Machine-learning estimates, not calculations

With ML-r2SCAN+rVV10, we obtain for Fm-3m CoSi2(111) on R-3m Sb(0001) a W_sep of 0.82 J m-2.